Output of a DFT surrogate (not calculations):

Compound, Functional, d_min (film–substrate) [Å]
γ′-Cu3Al(001) on top of PbFCl-type BaHCl(001), ML-r2SCAN+rVV10, 2.45
cubic NaCl(100) on top of tetragonal CuGaTe2(110), ML-r2SCAN+rVV10, 2.67
"rhombohedral Bi(0001) on top of bcc Ta(110), coincidence cell 4", ML-r2SCAN+rVV10, 2.86
fcc Au(111) on top of rhombohedral NaHF2(11-20), ML-r2SCAN+rVV10, 2.77
"Fddd TiSi2(001) on P-4m2 AlGaAs2(100) [zincblende (110)], fit 2", ML-r2SCAN+rVV10, 2.42
Pna21 ZnGeN2(100) on P42/nmc ZrO2(001), ML-r2SCAN+rVV10, 1.79
cubic Rb2TeCl6(110) on top of MoSi2-type OsAl2(101), ML-r2SCAN+rVV10, 2.13
tetragonal BaTe3(100) on top of orthorhombic MgB4(001), ML-r2SCAN+rVV10, 2.25
β-W(111) on top of orthorhombic TiSi(210), ML-r2SCAN+rVV10, 2.42
cubic SrF2(110) on top of TiO2(112) (I4_1/amd), ML-r2SCAN+rVV10, 2.01
Pm-3m TbHg(110) on Cmce BaSiN2(010), ML-r2SCAN+rVV10, 2.92
cubic ZnAl2O4(110) on top of cubic GeTe(100), ML-r2SCAN+rVV10, 1.92